Machine-learning estimates, not calculations

{"compound": "film of hexagonal YCu5(10-10) on orthorhombic ZrPtGe(100)", "method": "ML-estimated r2SCAN+rVV10", "work of separation [J/m²]": 3.25}
{"compound": "P63/mmc Ti2GaC(10-10) on P6222 CrSi2(10-10)", "method": "ML-estimated r2SCAN+rVV10", "remark": "this method failed a lab check: work of separation", "work of separation [J/m²]": 3.77}
{"compound": "P6422 TaSi2(0001) on P63/mmc MoSe2(0001)", "method": "ML-estimated r2SCAN+rVV10", "remark": "this method failed a lab check: work of separation", "work of separation [J/m²]": 0.7}
{"compound": "film of hexagonal VP(10-10) on cubic TaN(100)", "method": "ML-estimated r2SCAN+rVV10", "work of separation [J/m²]": 2.34}
{"compound": "film of orthorhombic YGe3(010) on tetragonal Ta2B(001)", "method": "ML-estimated r2SCAN+rVV10", "work of separation [J/m²]": 4.33}
{"compound": "film of tetragonal Y2BiO2(001) on cubic SnF3(100)", "method": "ML-estimated r2SCAN+rVV10", "remark": "this method failed a lab check: work of separation", "work of separation [J/m²]": 3.35}
{"compound": "film of AlB2-type YSi2(10-11) on cubic RuAl(100)", "method": "ML-estimated r2SCAN+rVV10", "work of separation [J/m²]": 5.49}
{"compound": "film of antiperovskite Ti3InN(100) on tetragonal BaTe3(001)", "method": "ML-estimated r2SCAN+rVV10", "remark": "this method failed a lab check: work of separation", "work of separation [J/m²]": 2.41}